Surrogate-model predictions

{"formula": "WSe2(0001) [P6_3/mmc]/LaYO3(100) [Pnma] junction", "xc": "ML-predicted r2SCAN+rVV10", "work of separation [J/m2]": 0.43}
{"formula": "Ta2C(01-11) [P-3m1]/BaNbO3(100) [Pm-3m] junction", "xc": "ML-predicted r2SCAN+rVV10", "work of separation [J/m2]": 2.61}
{"formula": "Li(111) [Im-3m]/SiO2(101) [P4_12_12] junction", "xc": "ML-predicted r2SCAN+rVV10", "remark": "this method failed a lab check: work of separation", "work of separation [J/m2]": 3.15}
{"formula": "SiO2(10-11) [P3_221]/SrMg2Sb2(0001) [P-3m1] junction", "xc": "ML-predicted r2SCAN+rVV10", "work of separation [J/m2]": 1.76}